# Surrogate-model predictions for materials that may not exist (not first-principles results)

formula  space group  case  theory  frequency at which the normalised accumulated lattice thermal conductivity reaches 50% [1/cm]
rhombohedral ErWN₃  R3c, #161  temperature: 300 K  ML-r²SCAN  64
Tb2NiPtO6  P21/c  at 300 K  ML-r2SCAN+U  56